{"compound": "sodium magnesium molybdenum oxide Na3Mg2MoO6", "space_group": "C2/m", "method": "ML-r2SCAN+U shifted to the HSE06 gap", "ideal solar cell efficiency for a 0.5 μm thick absorber with direct absorption only [%]": 10.8}